Surrogate-model predictions

{"compound": "L21 Co2FeAl(110)/tetragonal ZrAl3(101) interface", "method": "ML-predicted r2SCAN+rVV10", "ideal work of separation [J/m²]": 3.35}
{"compound": "α-Pt2Si(101)/orthorhombic ScGe(001) interface", "method": "ML-predicted r2SCAN+rVV10", "ideal work of separation [J/m²]": 2.66}
{"compound": "film of Ca(001) on PtSi(111) (MnP structure)", "method": "ML-predicted r2SCAN+rVV10", "remark": "this method has passed no lab check, and failed one on pairs that react", "ideal work of separation [J/m²]": 2.3}
{"compound": "Pnma PdGe(101) on I4/mcm CuAl2(110)", "method": "ML-predicted r2SCAN+rVV10", "ideal work of separation [J/m²]": 2.32}
{"compound": "tetragonal Nb5Te4(100)/cubic CsCl(110) interface", "method": "ML-predicted r2SCAN+rVV10", "remark": "this method failed a lab check: work of separation", "ideal work of separation [J/m²]": 0.17}
{"compound": "F-43m GaAs(100) on P63mc ZnS(10-10)", "method": "ML-predicted r2SCAN+rVV10", "ideal work of separation [J/m²]": 0.72}
{"compound": "Ag(001) on CeO2(111) (fluorite structure)", "method": "ML-predicted r2SCAN+rVV10", "remark": "this method failed a lab check: a work of adhesion's change between two substrates", "ideal work of separation [J/m²]": 0.93}
{"compound": "tetragonal Sn(101)/tetragonal CoSn2(110) interface", "method": "ML-predicted r2SCAN+rVV10", "ideal work of separation [J/m²]": 1.6}
{"compound": "tetragonal FePt(100)/tetragonal AgAuF4(100) interface", "method": "ML-predicted r2SCAN+rVV10", "remark": "this method failed a lab check: work of separation", "ideal work of separation [J/m²]": 2.99}
{"compound": "tetragonal Ni2B(211)/monoclinic NbTe2(20-1) interface", "method": "ML-predicted r2SCAN+rVV10", "ideal work of separation [J/m²]": 1.34}
{"compound": "bcc Cs(110)/ferroelectric orthorhombic ZrO2(100) interface", "method": "ML-predicted r2SCAN+rVV10", "remark": "this method failed a lab check: work of separation", "ideal work of separation [J/m²]": 0.69}
{"compound": "Pbam Y4C5(010) on P6/mmm SrPd5(10-10)", "method": "ML-predicted r2SCAN+rVV10", "ideal work of separation [J/m²]": 3.34}